Estimates for ideal, clean interfaces

Pm-3m RuAl (100)/F-43m BeS (100) stack / surrogate r2SCAN+rVV10 (remark: this method failed a lab check: work of separation) / ideal work of separation 2.66 J m⁻²
P6_3/mmc Ru (10-11)/P6_3/mmc ScTe (10-13) stack / surrogate r2SCAN+rVV10 / ideal work of separation 3.18 J m⁻²
Pm-3m LaCd(100) on Pm-3m TiRu(110) / surrogate r2SCAN+rVV10 / ideal work of separation 2.82 J m⁻²
P6_3/mmc V2AlC (0001)/Fm-3m K2Pt (110) stack / surrogate r2SCAN+rVV10 (remark: this method failed a lab check: work of separation) / ideal work of separation 1.83 J m⁻²
I4/m Nb4N5 (100)/Fm-3m Pt (100) stack / surrogate r2SCAN+rVV10 / ideal work of separation 3.25 J m⁻²
Fm-3m NdTe (100)/Fm-3m LaMg3 (111) stack / surrogate r2SCAN+rVV10 / ideal work of separation 1.13 J m⁻²
P-3m1 HfS2(0001) on P-31m InSiTe3(0001) / surrogate r2SCAN+rVV10 / ideal work of separation 0.26 J m⁻²
P6_3/mcm Y5Ge3 (10-10)/P6_3/mmc TaS2 (0001) stack / surrogate r2SCAN+rVV10 / ideal work of separation 2.7 J m⁻²
P2_1/m Pt6Si5 (001)/I4_1/amd Sn (100) stack / surrogate r2SCAN+rVV10 / ideal work of separation 1.98 J m⁻²
Fm-3m Xe(110) on Pnma NaMgF3(001) / surrogate r2SCAN+rVV10 / ideal work of separation 0.15 J m⁻²
I4/mmm Sr2ZnN2 (001)/R-3m NaRhO2 (10-14) stack / surrogate r2SCAN+rVV10 / ideal work of separation 1.09 J m⁻²
I4/mmm Pt2Si (101)/Pm-3m HoHg (110) stack / surrogate r2SCAN+rVV10 / ideal work of separation 3.03 J m⁻²
Ibam V6Si5 (011)/Pmmm KAuO2 (011) stack / surrogate r2SCAN+rVV10 (remark: this method failed a lab check: work of separation) / ideal work of separation 3.1 J m⁻²
Pm-3m YPt3 (110)/P6_3/mmc PtSn (10-11) stack / surrogate r2SCAN+rVV10 / ideal work of separation 3.27 J m⁻²
Fm-3m Rh (110)/Cmc2_1 K2Se3 (100) stack / surrogate r2SCAN+rVV10 (remark: this method failed a lab check: work of separation) / ideal work of separation 2.62 J m⁻²
Imm2 Cu2SnTe3(010) on Pm-3m NbRh3(110) / surrogate r2SCAN+rVV10 / ideal work of separation 2.5 J m⁻²
Pm-3m Pd3Sn (100)/Pm-3m LuPd (110) stack / surrogate r2SCAN+rVV10 / ideal work of separation 3.73 J m⁻²
P21/m ZrTe3(001) on P63/mmc Os(0001) / surrogate r2SCAN+rVV10 / ideal work of separation 1.74 J m⁻²
R3m BaTiO3 (11-20)/I-42d CuGaSe2 (101) stack / surrogate r2SCAN+rVV10 / ideal work of separation 0.71 J m⁻²
C2/m Nb6C5 (110)/Cmcm Nb2B3 (010) stack / surrogate r2SCAN+rVV10 / ideal work of separation 3.51 J m⁻²
P6_3/mmc Mg (10-10)/C2/m Nb2Se (100) stack / surrogate r2SCAN+rVV10 / ideal work of separation 1.5 J m⁻²
Pnma Ni3B(010) on R-3m SnSb2Te4(0001) / surrogate r2SCAN+rVV10 (remark: this method failed a lab check: work of separation) / ideal work of separation 2.09 J m⁻²
I4/mcm Cr5B3 (001)/Pm-3m ZrRh3 (100) stack / surrogate r2SCAN+rVV10 / ideal work of separation 6.01 J m⁻²
P6_3/mmc BN (0001)/P-1 Ca2V2O7 (001) stack / surrogate r2SCAN+rVV10 / ideal work of separation 0.35 J m⁻²
Pm-3m Ni3Si (111)/P-3m1 PdTe2 (0001) stack / surrogate r2SCAN+rVV10 / ideal work of separation 1.78 J m⁻²
R-3m Sb (01-15)/Pm-3m TlCl (110) stack / surrogate r2SCAN+rVV10 (remark: this method failed a lab check: work of separation) / ideal work of separation 0.27 J m⁻²
P-4m2 AlGaAs2 (112) [zincblende (110)]/Pm-3m Ca3PN (110) stack / surrogate r2SCAN+rVV10 / ideal work of separation 1.02 J m⁻²
I4/m Nb5Se4(110) on P21 Te2O5(001) / surrogate r2SCAN+rVV10 (remark: this method failed a lab check: work of separation) / ideal work of separation 1.05 J m⁻²
P2_1/m Pt6Si5 (001)/Pm-3n Nb3Ge (111) stack / surrogate r2SCAN+rVV10 / ideal work of separation 4.31 J m⁻²
Im-3m Cs (100)/R-3 Ba2BiSbO6 (01-12) stack / surrogate r2SCAN+rVV10 (remark: this method failed a lab check: work of separation) / ideal work of separation 0.87 J m⁻²
I4/mmm Ba2HfS4 (001)/Pn-3m SiC2N4 (100) stack / surrogate r2SCAN+rVV10 / ideal work of separation 0.53 J m⁻²
Pnma CaH2 (001)/P-3m1 CaMg2N2 (0001) stack / surrogate r2SCAN+rVV10 / ideal work of separation 1.29 J m⁻²